A machine-learned model estimated all of the following values to approximate the stated functional; they are not calculations or measurements. Some random noise has been added.

Modelling a single W interstitial held at the vacancy-centred TeV cluster in Ge (remark: all defects neutral) with ML-hybrid DFT (HSE06), one finds that the interstitial trapping energy is 2.1 eV.
Turning to the Cl_Si-Co_Si complex in Si-I, the ML-hybrid DFT (HSE06) binding energy (positive if they attract) (between neutral defects) amounts to 1.9 eV.
Modelling Be on Ge's site next to Hf on Si's site in zinc-blende SiGe (F-43m, an ordered alloy) with ML-hybrid DFT (HSE06), one finds that the E$_{bind}$ (> 0 is attractive) for neutral defects is 1.0 eV.
The binding energy of the complex (neutral pair from neutral constituents, isolated defects minus complex) for a Cr–Se defect pair (Crᵢ–Se_Si) in zinc-blende Si₀.₅Ge₀.₅ (long-range-ordered alloy), according to ML-hybrid DFT (HSE06), is about 0.6 eV.
Result for a substitutional vanadium atom adjacent to cobalt at an interstitial site in Si, ML-hybrid DFT (HSE06) level, complex binding energy (energy released on pairing) for neutral defects: 1.5 eV.
